A fitted model's guesses for possibly hypothetical materials (not first-principles results)

Calculations on Ba4ScAlNi2N6 (space group P21/c) with ML-r2SCAN+rVV10 yield a hole mass of 5 m_e.

Calculations on amorphous cobalt-aluminum-silicon-boron (24 at.% Co, 6 at.% Al, 56 at.% Si and 14 at.% B) with ML-DFT (r2SCAN) (remark: a learned potential made the glass; the modulus is about 15% above a fully relaxed glass's) yield a Young's modulus of 140 GPa.

Calculations on Be(0001) on HfC(001) (rock salt structure) with ML-r2SCAN+rVV10 (remark: this method failed a lab check) yield a work of separation of 2.2 J/m².

Calculations on Cd/Mg site exchange in MgCdS2 (space group P4/mmm) (charge: 0) with ML-DFT (r2SCAN) yield an energy to exchange two nearby atoms of -0.1 eV.